Machine-learning estimates, not calculations

Compound	Theory	Remark	Separation work [J m⁻²]
tetragonal Nb5Se4(100)/cubic KZnF3(110) stack	ML-predicted r²SCAN+rVV10	this method failed a lab check: work of separation	0.44
P63/mmc GaS(0001) on F-43m InAs(110)	ML-predicted r²SCAN+rVV10	-	0.21